ML estimates for possibly hypothetical materials (not first-principles results)

ML-r2SCAN+rVV10 run on Pnma Sb2Se3(101)/F-43m ZnSe(110) stack (remark: this method failed a lab check) finished: work of separation (WoS) = 0.24 J/m²
ML-r2SCAN+rVV10 run on Pa-3 RuS2(100)/C2/m Ga2O3(100) stack (remark: this method failed a lab check) finished: work of separation (WoS) = 0.64 J/m²